Surrogate-model predictions

film of molybdenum dioxide (100) [P4_2/mnm] on lead sesquioxide (10-2) [P2_1/c] | ML-r²SCAN+rVV10 (remark: this method failed a lab check: work of separation) | separation work 0.37 J/m²
film of Ni3Sn4 (100) [C2/m] on tungsten ditelluride (001) [Pmn2_1] | ML-r²SCAN+rVV10 | separation work 0.98 J/m²
film of tantalum (100) [Im-3m] on Bi12GeO20 (100) [I23] | ML-r²SCAN+rVV10 (remark: this method failed a lab check: work of separation) | separation work 3.68 J/m²
molybdenum (110) bonded to tantalum pentoxide (110) | ML-r²SCAN+rVV10 (remark: this method failed a lab check: a work of adhesion's change between two substrates) | ideal work of separation (W_sep) 1.68 J/m²
film of titanium dioxide (100) [P4_2/mnm] on barium antimonate (11-20) [P-31m] | ML-r²SCAN+rVV10 | separation work 1.04 J/m²
lead (001) bonded to niobium carbide (001) | ML-r²SCAN+rVV10 (remark: this method has passed no lab check, and failed one on pairs that react) | ideal work of separation (W_sep) 0.91 J/m²
film of TbHg (100) [Pm-3m] on AlGaN2 (100) [Pmc2_1] [wurtzite (11-20)] | ML-r²SCAN+rVV10 (remark: this method failed a lab check: work of separation) | separation work 3.24 J/m²
film of La2BiO2 (101) [I4/mmm] on germanium telluride (111) [Fm-3m] | ML-r²SCAN+rVV10 (remark: this method failed a lab check: work of separation) | separation work 1.11 J/m²
Im-3m Mo(111) on I4/mmm ZrH2(101) | ML-r²SCAN+rVV10 | separation work 2.85 J/m²
CuAu (101) bonded to Zr-terminated strontium zirconate (101) | ML-r²SCAN+rVV10 (remark: this method failed a lab check: a work of adhesion's change between two substrates) | ideal work of separation (W_sep) 0.95 J/m²
film of zirconium diselenide (0001) [P-3m1] on CaMg2As2 (10-11) [P-3m1] | ML-r²SCAN+rVV10 | separation work 0.46 J/m²
film of iridium (110) [Fm-3m] on magnesium fluoride (100) [P4_2/mnm] | ML-r²SCAN+rVV10 (remark: this method failed a lab check: work of separation) | separation work 0.56 J/m²